ML-DFT-r2SCAN predicts that Cs7Rb4LiSb2As2 (P-6m2) (at 300 K) has an isotope-pure lattice thermal conductivity (LTC) of 0.35 W/(m K).
ML-DFT-r2SCAN predicts that hexagonal BaCa2O3 (P6_3/mmc) (evaluated at temperature T = 300 K) has an isotope-pure lattice thermal conductivity (LTC) of 4.8 W/(m K).
ML-r²SCAN+rVV10 gives CaGdCuTe3 (P21/m) (at 300 K) an isotope-pure lattice thermal conductivity (LTC) of 1.42 W/(m K).
ML-r²SCAN+rVV10 predicts that monoclinic AgZnGaTe3 (Cm) has an isotopically pure average lattice thermal conductivity at room temperature (r2SCAN, BTE) of 2.92 W/(m K).
ML-DFT-r2SCAN predicts that triclinic C16H11NO3 (P1) (evaluated at temperature T = 300 K) has an isotope-pure lattice thermal conductivity (LTC) of 1.56 W/(m K).
ML-DFT-r2SCAN gives trigonal InZrTaO6 (P-31c) (evaluated at temperature T = 300 K) an isotope-pure lattice thermal conductivity (LTC) of 6.9 W/(m K).
ML-DFT-r2SCAN gives monoclinic Ta4Bi3SbO20 (P2_1/c) an isotopically pure average lattice thermal conductivity at room temperature (r2SCAN, BTE) of 5.2 W/(m K).
ML-DFT-r2SCAN predicts that tetragonal TiGeO4 (I4_1md) (evaluated at temperature T = 300 K) has an isotope-pure lattice thermal conductivity (LTC) of 7.8 W/(m K).
ML-r²SCAN+U gives triclinic CrZrO4 (P1) (evaluated at temperature T = 300 K) an isotope-pure lattice thermal conductivity (LTC) of 7.3 W/(m K).
ML-DFT-r2SCAN gives tetragonal Zn2SiHfAs4 (I-4) (evaluated at temperature T = 300 K) an isotope-pure lattice thermal conductivity (LTC) of 7.0 W/(m K).
ML-DFT-r2SCAN gives Ba4Y2WAu2O15 (Fm-3m) (temperature: 300) an isotopically pure average lattice thermal conductivity at room temperature (r2SCAN, BTE) of 4.1 W/(m K).
ML-DFT-r2SCAN gives trigonal Ba5Hf2W2O15 (P-3m1) (temperature: 300) an isotopically pure average lattice thermal conductivity at room temperature (r2SCAN, BTE) of 3.3 W/(m K).
ML-DFT-r2SCAN predicts that Cs2B2O(AsO4)2 (P-1) (at 300 K) has an isotope-pure lattice thermal conductivity (LTC) of 1.02 W/(m K).
ML-DFT-r2SCAN gives YMnSbO (P4/nmm) (at 300 K) an isotope-pure lattice thermal conductivity (LTC) of 4.6 W/(m K).
ML-r²SCAN+rVV10 predicts that tetragonal BeCdSn2P4 (I-4) has an isotopically pure average lattice thermal conductivity at room temperature (r2SCAN, BTE) of 20.4 W/(m K).
ML-r²SCAN+rVV10 gives cubic Ra2AuAs (Fm-3m) an isotopically pure average lattice thermal conductivity at room temperature (r2SCAN, BTE) of 1.18 W/(m K).
ML-r²SCAN+U gives tetragonal La3YMn4O10 (P4_122) (evaluated at temperature T = 300 K) an isotope-pure lattice thermal conductivity (LTC) of 2.24 W/(m K).
ML-r²SCAN+U predicts that CaV2GeAs2O11 (Cc) (at 300 K) has an isotope-pure lattice thermal conductivity (LTC) of 2.22 W/(m K).
ML-DFT-r2SCAN gives Ag2InGaTe4 (I-4) (temperature: 300) an isotopically pure average lattice thermal conductivity at room temperature (r2SCAN, BTE) of 1.70 W/(m K).
ML-r²SCAN+U predicts that Mn2CoBi2RhS2O12 (P21/m) (at 300 K) has an isotope-pure lattice thermal conductivity (LTC) of 1.26 W/(m K).
ML-r²SCAN+rVV10 gives Mg5Al3In2As5Se5 (P-1) an isotopically pure average lattice thermal conductivity at room temperature (r2SCAN, BTE) of 5.9 W/(m K).
ML-DFT-r2SCAN predicts that triclinic YCu2AlS4 (P1) has an isotopically pure average lattice thermal conductivity at room temperature (r2SCAN, BTE) of 1.15 W/(m K).
ML-DFT-r2SCAN gives orthorhombic Ba2TiO4 (Pbam) an isotopically pure average lattice thermal conductivity at room temperature (r2SCAN, BTE) of 2.12 W/(m K).
ML-DFT-r2SCAN gives hexagonal CuNpN2 (P6_3/mmc) (evaluated at temperature T = 300 K) an isotope-pure lattice thermal conductivity (LTC) of 17.7 W/(m K).
ML-r²SCAN+rVV10 predicts that AgHgInTe3 (Cm) has an isotopically pure average lattice thermal conductivity at room temperature (r2SCAN, BTE) of 0.66 W/(m K).
ML-r²SCAN+rVV10 gives FePdAs2Se2 (P21) (at 300 K) an isotope-pure lattice thermal conductivity (LTC) of 16.1 W/(m K).
ML-r²SCAN+rVV10 gives monoclinic AgAuGaS3 (P2_1/c) an isotopically pure average lattice thermal conductivity at room temperature (r2SCAN, BTE) of 0.82 W/(m K).
ML-DFT-r2SCAN gives La2PuO5 (Imm2) (at 300 K) an isotope-pure lattice thermal conductivity (LTC) of 6.0 W/(m K).
ML-r²SCAN+U gives monoclinic AuInHfO5 (P2_1/c) (evaluated at temperature T = 300 K) an isotope-pure lattice thermal conductivity (LTC) of 6.8 W/(m K).
ML-DFT-r2SCAN gives monoclinic Ca5Nb4Se6O9 (P2_1) (evaluated at temperature T = 300 K) an isotope-pure lattice thermal conductivity (LTC) of 1.90 W/(m K).
ML-DFT-r2SCAN gives orthorhombic MgZnPdO4 (Imma) (evaluated at temperature T = 300 K) an isotope-pure lattice thermal conductivity (LTC) of 30.8 W/(m K).
ML-DFT-r2SCAN predicts that monoclinic Nd3Sb2Te8I (C2/c) (evaluated at temperature T = 300 K) has an isotope-pure lattice thermal conductivity (LTC) of 0.52 W/(m K).